Estimates from a network trained on simulations for real and hypothetical materials.

* rhombohedral Rb2VNbO6 [R3, no. 146], (11-20) surface: ML-r²SCAN ESS − EV (filled surface states) 0.333 eV
* monoclinic NaBe2Cd2N3 [C2/c, no. 15]: ML-r2SCAN+rVV10 effective electron mass in the c direction 0.262 m₀
* hexagonal Zr2RuAl3 [P63/mmc, no. 194]: ML-r²SCAN (remark: probably metallic, and in good metals electrons carry most of the heat) κ_min 1.23 W/m·K
* AuGaCr4Se8 [F-43m]: ML-r2SCAN and PBEsol+U magnitude of the hydrostatic piezoelectric coefficient dh 0.01 pC/N
* tetragonal Tc2RhAu [P4/mmm, no. 123]: ML-r²SCAN electronic density of states N(EF) with SO coupling 0.82 per eV per atom
* triclinic C26H46O4 [P-1, no. 2]: ML-r2SCAN+rVV10 shifted to the HSE06 gap zero-frequency electronic birefringence Δn(0) 0.121
* orthorhombic La3Sc6Al3Zn14 [Ama2, no. 40]: ML-r²SCAN DOS(EF) 0.547 per eV per atom
* monoclinic Ta3Cu8Ir16 [C2/m, no. 12]: ML-r²SCAN ρλ along the worst axis 26.5 ×10⁻¹⁶ Ω m²